Properties predicted by machine learning for known or invented materials.

With ML-r2SCAN, we obtain for a neutral Mg-site vacancy (VMg) in Mg<sub>9</sub>InSn<sub>2</sub> (space group No. 123) (Mg-rich) a defect formation energy of 0.3 eV.